# Output of a DFT surrogate for known or invented materials (not simulated directly)

[ML-r²SCAN+rVV10] Ca1 S24 Sn7 Zr8 in Pm: bulk modulus B0 = 32.1 GPa
[ML-PBEsol] alpha-thorium disilicide: bulk modulus B0 = 114 GPa
[ML-r2SCAN] Ho2Ni12Bi7 in P-6: bulk modulus B0 = 105 GPa
[ML-r²SCAN+rVV10] Al1 As1 Ba2 Sb1 in Pmma: bulk modulus B0 = 34.5 GPa